# Estimates from a network trained on simulations for materials that may not exist

With ML-r2SCAN+D4, we obtain for As2Se2S(101) surface (Pnma) a surface energy σ of 0.2 J m⁻². Calculations on the (111) surface of Fe3NiRh2 (Cmmm) with ML-r2SCAN yield a surface energy σ of 2.4 J m⁻². Calculations on Na3Y3Si2GeO12 (Pnma) with ML-r2SCAN yield a Tr(κL)/3 of the isotopically pure material at 300 K (BTE, r2SCAN functional) of 2.7 W m-1 K-1. Calculations on TbNb3Se6(10-10) surface (P63/mcm) (from the bulk band edges) with ML-HSE06 (remark: 4f levels left out) yield a valence band maximum below the vacuum level of 4.5 eV.